GaLiSe2 (space group I41/amd) by ML-HSE => estimated band gap 0.53 eV
GdSbCl6 (space group R3) by ML-HSE => estimated band gap 4.29 eV
Ga2AlP3 (space group Cc) by ML-HSE => estimated band gap 2.25 eV
Ca10Cs5Br2Cl2F21 (space group Cmcm) by ML-HSE => estimated band gap 6.13 eV
Tl2BiSe4I (space group Pnma) by ML-HSE => estimated band gap 1.50 eV
Bi6O7Cl5 (space group C2) by ML-HSE => estimated band gap 1.16 eV
HfCu2K2Te4 (space group P42/mcm) by ML-HSE => estimated band gap 2.02 eV
Ag2GeTe2S (space group Cmc21) by ML-HSE => estimated band gap 0.72 eV
UO2I (space group Cmcm) by ML-HSE => estimated band gap 1.91 eV
Zr3Cu2O8 (space group C2/m) by ML-HSE => estimated band gap 3.59 eV
FNiPO4·H2O (space group P21/c) by ML-HSE => estimated band gap 5.75 eV
Y8P4Se3S (space group R-3m) by ML-HSE => estimated band gap 0.00 eV
AlZnAsSe (space group R3m) by ML-DD-RSH-CAM with spin-orbit coupling => estimated band gap 2.65 eV
Cd7Tl2Te10 (space group C2) by ML-HSE => estimated band gap 1.00 eV
Bi3Cr3P6O26 (space group Pmmm) by ML-HSE => estimated band gap 0.05 eV
KCuVF7 (space group C2/c) by ML-HSE => estimated band gap 3.24 eV